crystal  space group  case  theory  tensile surface stress averaged over directions [N/m]
Cr2Y7(10-12) surface  P-31m  -  ML-r²SCAN  0.56
orthorhombic La4Ni3O10(101) surface  Cmce  -  ML-r²SCAN  1.03
Ba5P4(001) surface  Pnma  -  ML-r2SCAN+rVV10  0.22
TaNb11  Immm  (110) surface  ML-r²SCAN  2.39
NiTi2S5(001) surface  Cmcm  -  ML-r2SCAN+U  0.21
MnTiN2(001) surface  P4/mmm  -  ML-r²SCAN  3.80
La2Ta2Cd(001) surface  Immm  -  ML-r²SCAN  1.19
Sc2Ta3Ge4(010) surface  Pnma  -  ML-r²SCAN  1.98
In2Au3N2(112) surface  C2/m  -  ML-r²SCAN  1.11
Sc2Pd6Ge(001) surface  C2/m  -  ML-r²SCAN  1.51
Hg5Ge(10-10) surface  P-62m  -  ML-r²SCAN  0.52
KNaAuP(010) surface  P21/m  -  ML-r²SCAN  0.22
In2Si2O7(100) surface  C2/c  -  ML-r²SCAN  1.29
Ge3N(10-10) surface  P6322  -  ML-r²SCAN  0.22
ZnAlAsSe(11-20) surface  R3m  -  ML-r²SCAN  0.46
ScPaTiO6(10-12) surface  P-31c  -  ML-r²SCAN  0.92
Sc2SiO5  C2/c  (10-1) surface  ML-r²SCAN  1.20
K3ScSb2O6(10-11) surface  P-3m1  -  ML-r²SCAN  0.30
ErPtSn(11-21) surface  P63/mmc  -  ML-r²SCAN  1.82
Hf3BN2  Immm  (001) surface  ML-r²SCAN  1.64
BaMoO3(HfO3)  P21/c  (011) facet  ML-r²SCAN  0.58
Tl2CdCl4(110) surface  I4/mmm  -  ML-r2SCAN+rVV10  0.13
Ba2YTaO6  Fm-3m  (100) surface  ML-r2SCAN+U  1.21
Ti2AlFe(10-11) surface  P63/mmc  -  ML-r²SCAN  1.49
V7Ge45(100) surface  C2/m  -  ML-r²SCAN  0.79
HoVNi6GeB6(001) surface  I-4m2  -  ML-r²SCAN  2.23
Hf4AuSb(101) surface  P4/mcc  -  ML-r²SCAN  1.63
La2Ir2In(001) surface  Immm  -  ML-r²SCAN  1.48
Ac2H3As3O9(101) surface  Pnma  -  ML-r²SCAN  0.15
MnSiO4  Imm2  (101) surface  ML-r2SCAN+U  -0.52
Y3Al2Si2  Immm  (001) surface  ML-r²SCAN  1.05
Ti3NbGa(100) surface  P21/m  -  ML-r²SCAN  1.63